Estimates, from a fitted model

# ML-estimated C_11 [gigapascals]; ML-estimated Young's modulus [GPa]; ML-estimated volume per atom V₀ [Å³]; ML-estimated highest Γ-point phonon frequency [cm⁻¹]; ML-estimated melting temperature [kelvin]
Cl3Co3CsI6Ni | 35, 19, 31.2, 320, 780
Mg3Sb1.53Bi0.47 | 70, 39, 26.5, 251, 1200
DyRu4Sb12 | 180, 130, 23.2, 239, 1400
Ge3Ru5 | 350, 230, 14.00, 315, 1700
MnPCu2 (Fm-3m) | 150, 120, 12.90, 290, 1200
B2Mo5O | 470, 350, 11.76, 637, 2300
TiS0.8827O0.0273 | 220, 200, 15.27, 391, 2100
B2Mo5Sn | 410, 320, 13.43, 558, 2200